## La12Co6Ni (Im-3), migration of the Co interstitial, path: the easiest
ML-r2SCAN on a learned potential's paths results
migration barrier: 0.58 eV

## HfO2 (P42/mnm), migration of the O interstitial, path: the easiest
ML-HSE06 on a learned potential's paths results
migration barrier: 1.16 eV

## InGa2FeN4 (P-1), migration of the Ga interstitial, ion charge: 3, path: the easiest
ML-r2SCAN+rVV10 on a learned potential's paths results
migration barrier: 0.85 eV

## AlSiS3 (R-3), S migration by the interstitial mechanism, path: the easiest
ML-r2SCAN+rVV10 on a learned potential's paths results
migration barrier: 0.69 eV

## Ca4IrO6 (R-3c), Ca vacancy (V_{Ca}) diffusion, path: the easiest
ML-r2SCAN on a learned potential's paths results
migration barrier: 1.31 eV

## body-centered tetragonal In, In vacancy (V_{In}) diffusion, path: the easiest
ML-r2SCAN on a learned potential's paths results
migration barrier: 0.13 eV

## Ra3SrTi4O12 (I4mm), O vacancy (V_{O}) diffusion, ion charge: -2, path: the easiest
ML-HSE06 on a learned potential's paths results
migration barrier: 0.53 eV

## ZrSi2-type TiGe2, Ge vacancy (V_{Ge}) diffusion, path: the easiest
ML-r2SCAN on a learned potential's paths results
migration barrier: 0.28 eV

## Y2Ni2O5 (Pna21), Ni vacancy (V_{Ni}) diffusion, ion charge: 3, path: the easiest
ML-r2SCAN+U on a learned potential's paths results
migration barrier: 1.60 eV

## Ba2MoO5 (P4mm), O migration by the vacancy mechanism, charge: 2, path: the easiest
ML-HSE06 on a learned potential's paths results
migration barrier: 0.53 eV

## Mg4SiN4 (P63mc), Mg vacancy (V_{Mg}) diffusion, ion charge: 3, path: the easiest
ML-HSE06 on a learned potential's paths results
migration barrier: 1.05 eV

## PbZn16Ti7O32 (C2/m), O migration by the vacancy mechanism, charge: -2, path: the easiest
ML-r2SCAN+rVV10 on a learned potential's paths results
migration barrier: 0.99 eV

## Sr2SnO4 (P21/c), Sr vacancy (V_{Sr}) diffusion, ion charge: 2, path: the easiest
ML-HSE06 on a learned potential's paths results
migration barrier: 1.46 eV

## Cu2MgGeTe4 (I-42m), migration of the Cu interstitial, ion charge: 1, path: the easiest
ML-r2SCAN on a learned potential's paths results
migration barrier: 0.23 eV

## ZrNbNi6 (Pmm2), Ni migration by the interstitial mechanism, path: the easiest
ML-r2SCAN on a learned potential's paths results
migration barrier: 0.45 eV

## CuGeB2PbO7 (R3), O vacancy (V_{O}) diffusion, ion charge: -2, path: the easiest
ML-r2SCAN on a learned potential's paths results
migration barrier: 0.74 eV